Compound; Space group; System; Theory; Remark; Result
Lu3B5O12; Ia-3d; interstitial O; ML-r2SCAN with HSE06 band edges; further charges may be stable; E(+1/0) - E_VBM 1.0 eV
Al0.9375Ga0.0625As–ZnSe heterointerface grown on GaAs(001); -; -; ML-HSE06 + SOC; this method failed a lab check; valence band lineup (Al0.9375Ga0.0625As measured from ZnSe) 0.5 eV
orthorhombic Sr2ZnHfS5; Cmc2_1, no. 36; -; ML-r2SCAN meta-GGA; -; optical dielectric constant calculated with r2SCAN 5.8
monolayer WSi2N4 on Rh(110); -; -; ML-r2SCAN+rVV10; -; unrelaxed W_sep 0.8 J/m^2